Surrogate-model predictions

compound  theory  remark  interface separation energy [J/m^2]
CaSO4(001)/NiF2(100) interface  ML-r²SCAN+rVV10  -  0.6
AlInAs2(001) [zincblende (100)]/Cu2ZnSnSe4(001) interface  ML-r²SCAN+rVV10  -  1.8
Cmcm ZrSi(111) on I4/mcm Fe2B(101)  ML-r²SCAN+rVV10  -  3.3
BaPd(111)/MnAl(001) interface  ML-r²SCAN+rVV10  -  1.9
BaZnF4(010)/CuInSe2(101) interface  ML-r²SCAN+rVV10  -  0.3
Zr3AlN(001)/Nb3B4(101) interface  ML-r²SCAN+rVV10  -  3.7
Ti5Te4(110)/YAg(111) interface  ML-r²SCAN+rVV10  -  1.3
Pd(111)/CaMgC2O6(10-11) interface  ML-r²SCAN+rVV10  this method failed a lab check: work of separation  0.6
ZnIn2Se4(100)/LaOCl(001) interface  ML-r²SCAN+rVV10  -  0.2
P6322 Ni3N(10-11) on R-3c Fe2O3(0001)  ML-r²SCAN+rVV10  this method failed a lab check: work of separation  2.5
Fe3Al2Si4(010)/TiB2(10-12) interface  ML-r²SCAN+rVV10  -  3.4
F-43m ZnS(110) on P4/nmm LaSF(001)  ML-r²SCAN+rVV10  -  0.3